Surrogate-model predictions

surrogate r2SCAN+rVV10 run on Rh(111) coating on brookite-structured TiO2(110) (remark: this method failed a lab check: a work of adhesion's change between two substrates) finished: work of interfacial separation per unit area = 1.23 J/m^2